These calculated values have been blurred a little, so none is exact.

In this work, the E_bind (energy cost of separating the pair) for n-type limit, E_F = E_c for Ti on Hf's site next to a vacancy of O in monoclinic HfO2 (P21/c) at the approximate HSE level is about 0.19 eV.
Q: What is the approximate r²SCAN E_bind (energy cost of separating the pair) for (B_Si–C_Si)⁺ formed from B_Si⁰ + C_Si⁺ for a pair made of carbon incorporated on the silicon sublattice and boron incorporated on the silicon sublattice in β-silicon nitride? A: 0.5 eV.
The E_bind (energy cost of separating the pair) for (Ge_Si–Siᵢ)⁰ formed from Ge_Si⁰ + Siᵢ⁰ that approximate HSE assigns to a pair made of the silicon self-interstitial and germanium on a lattice site in silicon is about 0.02 eV.
Entry for a pair made of silicon incorporated on the gallium sublattice and aluminum incorporated on the gallium sublattice in IGZO (P2/m, ordered alloy phase): approximate HSE E_bind (energy cost of separating the pair) for neutral defects = about -0.13 eV.
Entry for the Al₀.₇₅Ga₀.₂₅As₀.₅P₀.₅/In₀.₀₆₂₅Al₀.₉₃₇₅As₀.₉₃₇₅P₀.₀₆₂₅ heterojunction on a (001) GaAs₀.₈₇₅P₀.₁₂₅ substrate: approximate HSE06+SOC E_v(first layer) - E_v(second layer) = about 0.00 eV.
For N on O's site next to Ta on Hf's site in HfO2 (Pca21) (remark: some electrons of N_O–Ta_Hf(-3) may be the host's own), approximate HSE gives the (-/3-) CTL below the CBM as 1.18 eV.
What does approximate r²SCAN give for the lowest total energy found for defects 4.36 Å apart minus that of the nearest pair in the -1 charge state of a pair made of a carbon antisite on the silicon site and aluminum incorporated on the silicon sublattice in 3C-silicon carbide? about -0.12 eV.
For the Si₀.₇₅Ge₀.₂₅/Si(110) heterojunction with As on an interfacial Ge or Si site (1.19×10¹⁴/cm²) (remark: the alloy is an ordered stand-in), the ΔE vs. main interface site (Si site, atomic layer 1 of Si) at the approximate r²SCAN level of theory is 0.01 eV.
Estimated E_bind (energy cost of separating the pair) for neutral defects for a pair made of magnesium incorporated on the gallium sublattice and magnesium incorporated on the gallium sublattice in β-gallium oxide (approximate HSE): -0.17 eV.
Method: approximate HSE06+SOC; property: segregation energy relative to the bulk; structure: P for Si in plane 3 (site 1, with 2 Ge and 2 Si as neighbours) at a contact of amorphous Ti0.50(Si,Ge)0.50 on Si0.5Ge0.5, sample 12; value: about -0.59 eV.
Note that the approximate HSE E_bind (energy cost of separating the pair) for neutral defects for a pair made of a missing zirconium atom and tungsten incorporated on the hafnium sublattice in ordered Hf₀.₅Zr₀.₅O₂ (Pc, ordered alloy phase) (remark: v_Zr(0) can rearrange into a lower defect; the host may rearrange around v_Zr(0); v_Zr can rearrange into a lower defect; a level of W_Hf–v_Zr may be missing) is about 4.70 eV.
At the approximate r2SCAN+rVV10 with HSE06 band edges level, the E_v(bottom layer) - E_v(top layer) for the 2D heterostructure PdSe₂/In2Se3-oct (remark: this method failed a lab check: barrier for holes) is -0.25 eV.
For a system consisting of S on O's site next to S on O's site in monoclinic HfO2 (P21/c) (remark: a level of S_O–S_O may be missing), the approximate r²SCAN (2+/0) CTL above the VBM is 2.17 eV.
When Mg on Sc's site next to a vacancy of O in cubic Sc2O3 (Ia-3) (remark: at or just beyond a band edge in HSE06) is treated with approximate PBE0, the (-/2-) CTL above the VBM is 6.52 eV.
The metastable (0/-) CTL below the CBM that approximate HSE assigns to a pair made of nitrogen incorporated on the oxygen sublattice and aluminum incorporated on the hafnium sublattice in m-hafnium oxide is about 3.15 eV.
Approximate r2SCAN+rVV10 | the interface between Cu(111) and orthorhombic perovskite-structured YAlO₃(100) (remark: this method failed a lab check: a work of adhesion's change between two substrates) | interface separation energy | about 1.29 J/m²
